Predictions of a model fitted to DFT for real and hypothetical materials.

With ML-r²SCAN, we obtain for glassy Co60P22Nb18 (remark: a learned potential made the glass; the modulus is about 15% above a fully relaxed glass's) an E of 178 GPa.